Machine-learning estimates, not calculations

Task: estimate the ML-hybrid DFT (HSE06) result for migration of the vanadium interstitial in cubic silicon (Si) [Fd-3m] (diamond-cubic, q = +1).
Answer: migration barrier 1.16 eV

Q: What does ML-predicted r2SCAN give for tungsten migration by the interstitial mechanism in SiC [P63mc] (4H, charge +2)?
A: The migration barrier is 2.68 eV.